| Compound | Symmetry | System | Functional | Remark | IP [eV] |
|---|---|---|---|---|---|
| LiSiTe3 | R-3 | (0001) surface | ML-r2SCAN meta-GGA | - | 5.39 |
| AgGePS | Pca2_1, orthorhombic | (010)-oriented surface | ML-r2SCAN meta-GGA | - | 5.49 |
| CuNbO4 | P2_1/c, monoclinic | (001)-oriented surface | ML-r2SCAN meta-GGA | - | 7.32 |
| BeGaSiN3 | C222, orthorhombic | (010)-oriented surface | ML-r2SCAN meta-GGA | - | 6.13 |
| SrSn(BO3)2 | R-3 | (01-12) surface | ML-r2SCAN meta-GGA | - | 7.22 |
| NaAsS4 | P4/nbm | (001) surface | ML-r2SCAN+rVV10 | - | 5.38 |
| Ga3AuO6 | Pna2_1, orthorhombic | (010)-oriented surface | ML-r2SCAN meta-GGA | - | 7.25 |
| Rb3SbTe3 | P213 | (100) surface | ML-r2SCAN+rVV10 | - | 4.18 |
| Fr2Cs2CaH6 | P1, triclinic | (010)-oriented surface | ML-r2SCAN+rVV10 | - | 3.63 |
| CrGeTe3 | R-3 | (0001) surface | ML-r2SCAN+rVV10 | - | 5.30 |
| ordered Na1.5Li0.5InBiS4 | C2/m, monoclinic | (100)-oriented surface | ML-r2SCAN+rVV10 | - | 5.40 |
| SmCrO4Cl | C2/m | (001) surface | ML-r2SCAN+rVV10 | 4f levels left out | 8.31 |
| AcBe4C2N | P2_1/m, monoclinic | (10-1)-oriented surface | ML-r2SCAN meta-GGA | - | 2.65 |
| Cs2LiBi | Cmcm, orthorhombic | (021)-oriented surface | ML-r2SCAN+rVV10 | - | 2.03 |
| W26H26O2N10Se14 | P-1 | (001) surface | ML-r2SCAN+rVV10 | - | 4.69 |
| Na3IrCl6 | P2_1/c, monoclinic | (110)-oriented surface | ML-r2SCAN meta-GGA | - | 5.82 |